A fitted model's guesses

Calculations on a pair of Ge_Ga and Ga_Ge antisite defects in rhombohedral GeGaTe₃ (No. 148) (charge: 0) with ML-r²SCAN+rVV10 yield an energy to exchange two nearby atoms of 1.00 eV.